* Zr-ended SrZrO₃(101) with a Zn(0001) overlayer: ML-r2SCAN+rVV10 (remark: this method failed a lab check) work of interfacial separation per unit area 0.82 J/m2